La(111) in contact with orthorhombic perovskite-type LaScO3(001) was studied in ML-r2SCAN+rVV10, where its interfacial distance equals 1.79 Å. Within ML-r2SCAN+rVV10, Be(0001) in contact with scheelite-type SrMoO4(001) is found to have an interfacial distance of 1.89 Å. Re(0001) in contact with fluorite-type NiSi2(111) was studied in ML-r2SCAN+rVV10, where its interfacial distance equals 1.95 Å. Au(111) in contact with FeB-type TiSi(210) was studied in ML-r2SCAN+rVV10, where its interfacial distance equals 1.86 Å. Within ML-r2SCAN+rVV10, Fe(110) in contact with paratellurite-type TeO2(101) is found to have an interfacial distance of 1.50 Å. Within ML-r2SCAN+rVV10, Fe(110) in contact with CuAl2-type Ta2B(101) is found to have an interfacial distance of 1.81 Å. Within ML-r2SCAN+rVV10, Cd(0001) on SrMoO3(110) (cubic perovskite structure) is found to have an interfacial distance of 2.40 Å. Within ML-r2SCAN+rVV10, Mo(110) in contact with monazite-type LaPO4(001) is found to have an interfacial distance of 1.77 Å. Pt3Sn(111) in contact with TaN(10−10) (tungsten carbide type) was studied in ML-r2SCAN+rVV10, where its interfacial distance equals 2.12 Å. Within ML-r2SCAN+rVV10, Re(0001) on BaF2(110) (fluorite structure) is found to have an interfacial distance of 2.40 Å. Zr(0001) in contact with Al-ended γ-LiAlO2-type LiAlO2(101) was studied in ML-r2SCAN+rVV10, where its interfacial distance equals 1.54 Å. Within ML-r2SCAN+rVV10, RuAl(110) in contact with FeSi-type CoSi(110) is found to have an interfacial distance of 1.64 Å.